Estimates from a network trained on simulations for materials that may not exist (not simulated directly).

strontium pyroarsenate [#74] was studied in ML-G₀W₀@HSE06 with spin-orbit coupling, where its estimated bandgap energy equals 3.72 eV.
crystalline Ti3NC4 on amorphous HfO2 was studied in ML-DFT (r2SCAN) (remark: a learned potential made the glass), where its W_sep (unrelaxed) equals 1.82 J/m2.
Within ML-DFT (r2SCAN), a-Sr25.1Nb10.8Ti4O60.1 (remark: a learned potential made the glass) is found to have a static k value of 14.9.
Within ML-DFT (PBEsol), a (001) slab of WTa4 [#87] is found to have a workfunction of 4.05 eV.
A (116) slab of CdTiRbAs2 [#119] was studied in ML-DFT (r2SCAN), where its workfunction equals 3.18 eV.
Within ML-RPBE, a (201) slab of Ni2YB [#62] is found to have a ΔE_H (RPBE) of -0.75 eV.
monolayer Bi2Se3 on NiSi2(110) was studied in ML-r2SCAN+rVV10 with HSE06 band edges (remark: this method failed a lab check), where its n-SBH equals -0.69 eV.
Within ML-r2SCAN with HSE06's shift, a-Si15.6Zr11.4La7.6O65.4 (remark: a learned potential made the glass; this method failed a lab check) is found to have an estimated Tauc gap of 5.71 eV.
Zn0.0625Cd0.4375Mg0.5Se/AlP0.125Sb0.875 on GaSb(110) was studied in ML-HSE06 + spin-orbit coupling (remark: this method failed a lab check), where its conduction band step from Zn0.0625Cd0.4375Mg0.5Se to AlP0.125Sb0.875 equals 0.82 eV.
Within ML-DFT (r2SCAN), a (100) slab of Hg5Ta22Ti3 [#75] is found to have a surface energy γ of 2.23 J/m2.
Y2CaO4 [#82] was studied in ML-DFT (r2SCAN), where its average linear thermal expansion coefficient at room temperature equals 11.1 ppm/K.
Within ML-r2SCAN+rVV10, a-Hf24.3B10.9O64.9 (remark: a learned potential made the glass) is found to have a Young modulus of 124 GPa.
Au2Pd3Sn3Gd3Sm3 [#156] was studied in ML-DFT (r2SCAN), where its bulk modulus equals 85 GPa.
a film of Nb3Au on BAs(110) was studied in ML-DFT (r2SCAN), where its interface energy per unit area equals 0.90 J/m2.
Mg13Ca6Cs8H46 [#55] was studied in ML-hybrid DFT (HSE06), where its estimated bandgap energy equals 3.84 eV.
A (10-10) slab of AuZr5P3 [#193] was studied in ML-DFT (r2SCAN), where its surface energy γ equals 1.53 J/m2.
Y3Lu3RuS4 [P63] was studied in ML-hybrid DFT (HSE06), where its estimated bandgap energy equals 0.00 eV.
a-Nb22.2Si7.4O70.4 was studied in ML-r2SCAN with HSE06's shift (remark: a learned potential made the glass; this method failed a lab check), where its estimated Tauc gap equals 4.31 eV.
Within ML-r2SCAN+rVV10 with HSE06 band edges, BaF2(111) on top of LaLuO3(100), coincidence cell 3 is found to have a valence band step from LaLuO3 to BaF2 of -3.30 eV.
Within ML-r2SCAN+rVV10 with HSE06 band edges, monolayer WSi2N4 on NbN(100) (remark: this method failed a lab check) is found to have an n-SBH of 0.07 eV.
Within ML-r2SCAN with HSE06 band edges, a film of ScSe on O-terminated diamond(110) (remark: this method failed a lab check) is found to have an n-SBH of 3.59 eV.
Within ML-hybrid DFT (HSE06), a (001) slab of AlDy3O6 [#36] (from the bulk band edges) (remark: 4f levels left out) is found to have an ionization energy of 6.37 eV.
amorphous gallium-tellurium-sulfur (53 at.% Ga, 16 at.% Te and 31 at.% S) was studied in ML-r2SCAN with HSE06's shift (remark: a learned potential made the glass; this method failed a lab check), where its estimated Tauc gap equals 1.24 eV.
Within ML-DFT (r2SCAN), a (001) slab of Ga4Sm2GeB2 [#25] is found to have a surface energy γ of 1.02 J/m2.